Surrogate-model predictions

When a F atom occupying an O site paired with Ta on the Al site in alpha-Al2O3 is calculated with ML-predicted HSE06, the fixed-charge binding energy (q = 0) is 1.11 eV.

When a nearest-neighbor pair of a scandium atom occupying a beryllium site and a F_O substitution in bromellite (BeO) is calculated with estimated HSE06, the binding energy (positive if they attract) (between neutral defects) is 3.83 eV.

We ran ML-estimated HSE06 on C on N's site next to interstitial Cl in wurtzite AlN and found that its binding energy at E_F = mid-gap is 1.87 eV.

We ran ML-HSE06 on a Ge_Zn substitution paired with a K interstitial in zinc-blende ZnSe and found that its binding energy (positive if they attract) (Ge_Zn(0) + K_i(+1) → Ge_Zn–K_i(+1)) is 0.26 eV.

We ran ML-predicted HSE06 on Fe on Si's site next to Se on Si's site in silicon and found that its binding energy (positive if they attract) (Fe_Si(0) + Se_Si(+2) → Fe_Si–Se_Si(+2)) is 0.75 eV.

When S on N's site next to a vacancy of Ga in wurtzite GaN is calculated with surrogate HSE06, the pair binding energy (S_N(+1) + v_Ga(-3) → S_N–v_Ga(-2)) is 2.9 eV.

We ran ML-predicted HSE06 on a nearest-neighbor pair of a copper interstitial and silicon on the lanthanum site in hexagonal La2O3 and found that its pair binding energy at total charge +3 is 0.58 eV.

When the B_Ga-Li_Ga pair in zinc-blende GaAs (F-43m) is calculated with ML-HSE06, the binding energy for B_Ga(0) + Li_Ga(-2) → B_Ga–Li_Ga(-2) is 0.05 eV.